# Output of a DFT surrogate for real and hypothetical materials (not simulated directly)

At the ML-DFT (r2SCAN) level, Li4(OH)3Cl (P2_1/m, #11) shows a total infrared intensity of 3109 km/mol. At the ML-DFT (r2SCAN) level, Sr3Cu2Sc2O5S2 (I4/mmm) shows a total infrared intensity of 11145 km/mol. At the ML-DFT (r2SCAN) level, Rb2O2H2PoCl4 (Cmc2_1, #36) shows a total infrared intensity of 3409 km/mol. According to ML-r2SCAN+U and PBEsol+U, Gd3CuO6 (R-3, #148) has a total infrared intensity of 7672 km/mol. At the ML-DFT (r2SCAN) level, strontium peroxide (I4/mmm, #139) shows a total infrared intensity of 870 km/mol. According to ML-DFT (r2SCAN), MgZr(BO3)2 (R-3, #148) has a total infrared intensity of 10672 km/mol. According to ML-r2SCAN+U and HSE06, VWO5 (Cm) has a total infrared intensity of 11031 km/mol. At the ML-DFT (r2SCAN) level, K2NaI3O12 (Pnma) shows a total infrared intensity of 5917 km/mol. At the ML-DFT (r2SCAN) level, Si6Ge9S10 (Cmm2, #35) shows a total infrared intensity of 5641 km/mol. At the ML-DFT (r2SCAN) level, SbRhSeS3 (P42/mbc) shows a total infrared intensity of 1326 km/mol. According to ML-DFT (r2SCAN), Zn3Be2O5 (C2, #5) has a total infrared intensity of 6351 km/mol. At the ML-r2SCAN+rVV10 and r2SCAN level, Ag2CuVO4 (P-42m) shows a total infrared intensity of 4057 km/mol. At the ML-DFT (r2SCAN) level, Y2MoO6 (C2/c) shows a total infrared intensity of 8905 km/mol. At the ML-r2SCAN+U and HSE06 level, magnesium metaphosphate (C2/c, #15) shows a total infrared intensity of 6475 km/mol. At the ML-DFT (r2SCAN) level, In2WO6 (Cmc2_1, #36) shows a total infrared intensity of 10775 km/mol. According to ML-PBEsol+U, CaW2O4 (Fd-3m, #227) has a total infrared intensity of 4239 km/mol.